Surrogate-model predictions

compound  method  remark  result
hexagonal Co(10-10) deposited on SrSn(001)  estimated r2SCAN+rVV10  -  work of separation (WoS) 1.84 J m-2
VNi3(001) deposited on K(100)  estimated r2SCAN+rVV10  -  work of separation (WoS) 0.91 J m-2
Pm-3m YAg(110) on Pa-3 PtAs2(100)  estimated r2SCAN+rVV10  this method failed a lab check: work of separation  work of separation (WoS) 2.63 J m-2
Pb(111)–CaF2(111) interface  estimated r2SCAN+rVV10  this method failed a lab check: a work of adhesion's change between two substrates  interfacial cleavage energy 0.27 J m-2
CoPt(101) deposited on Na(110)  estimated r2SCAN+rVV10  -  work of separation (WoS) 1.75 J m-2
Fm-3m PtSn2(110) on Fm-3m Cu(111)  estimated r2SCAN+rVV10  -  work of separation (WoS) 2.13 J m-2
La(001)–YF3(001) interface  estimated r2SCAN+rVV10  this method failed a lab check: a work of adhesion's change between two substrates  interfacial cleavage energy 1.01 J m-2
Pb(111)–Ni2Si(101) interface  estimated r2SCAN+rVV10  this method has passed no lab check, and failed one on pairs that react  interfacial cleavage energy 1.8 J m-2
R-3m B(10-11) on Cmcm CsCuO(110)  estimated r2SCAN+rVV10  -  work of separation (WoS) 0.54 J m-2
hexagonal NbN(10-10) deposited on Sn(101)  estimated r2SCAN+rVV10  -  work of separation (WoS) 1.21 J m-2
HfRu(110) deposited on ZnGeN2(010)  estimated r2SCAN+rVV10  this method failed a lab check: work of separation  work of separation (WoS) 3.15 J m-2
Mg2Sn(111) deposited on WS2(0001)  estimated r2SCAN+rVV10  -  work of separation (WoS) 0.5 J m-2
Cr3C2(100) deposited on TaIr3(100)  estimated r2SCAN+rVV10  -  work of separation (WoS) 5.86 J m-2
ZrTe(10-10) deposited on IrSi(011)  estimated r2SCAN+rVV10  -  work of separation (WoS) 0.81 J m-2
LiCl(100) deposited on CuAlS2(101)  estimated r2SCAN+rVV10  -  work of separation (WoS) 0.23 J m-2
C2/m NbAs2(20-1) on P-1 HfZrO4(101) [baddeleyite (-101)]  estimated r2SCAN+rVV10  this method failed a lab check: work of separation  work of separation (WoS) 1.28 J m-2
Sr3Ti2O7(001) deposited on LiAlSi(100)  estimated r2SCAN+rVV10  -  work of separation (WoS) 1.46 J m-2
YGa2(0001) deposited on NiAs(10-10)  estimated r2SCAN+rVV10  -  work of separation (WoS) 3.01 J m-2
P63/mmc NiSb(10-11) on R-3m Bi4Se3(0001)  estimated r2SCAN+rVV10  -  work of separation (WoS) 1.12 J m-2
PrCd(111) deposited on trigonal SiO2(10-10)  estimated r2SCAN+rVV10  this method failed a lab check: work of separation  work of separation (WoS) 2.97 J m-2
P-3m1 MgCl2(0001) on P-6m2 InSe(0001)  estimated r2SCAN+rVV10  -  work of separation (WoS) 0.18 J m-2
Be(0001)–Mo2N(100) interface  estimated r2SCAN+rVV10  this method has passed no lab check, and failed one on pairs that react  interfacial cleavage energy 3.29 J m-2
WSi2(110) deposited on Li2S(111)  estimated r2SCAN+rVV10  this method failed a lab check: work of separation  work of separation (WoS) 0.69 J m-2
TmAu(100) deposited on Ni3Sn4(20-1)  estimated r2SCAN+rVV10  -  work of separation (WoS) 2.81 J m-2